Formula  Functional  Free energy of grain boundary segregation [eV]
Al alloyed with Zr (T = 650 K)  ML-DFT (r2SCAN)  -0.43
Al alloyed with F (T = 500 K)  ML-DFT (r2SCAN)  -0.77
Al alloyed with Li (T = 500 K)  ML-DFT (r2SCAN)  -0.22
Co alloyed with Zr (T = 750 K)  ML-DFT (r2SCAN)  -0.98
Ni alloyed with Zr (T = 700 K)  ML-DFT (r2SCAN)  -1.13
Pt alloyed with Bi (T = 800 K)  ML-DFT (r2SCAN)  -0.67
Ru alloyed with Tl (T = 750 K)  ML-DFT (r2SCAN)  -0.95
C solute in hcp Co at 800 K  ML-DFT (r2SCAN)  -0.54
Cd solute in hcp Co at 500 K  ML-DFT (r2SCAN)  -0.59
Ru alloyed with Sn (T = 500 K)  ML-DFT (r2SCAN)  -0.70
Au alloyed with Pd (T = 550 K)  ML-DFT (r2SCAN)  -0.06
Cu alloyed with Mg (T = 650 K)  ML-DFT (r2SCAN)  -0.46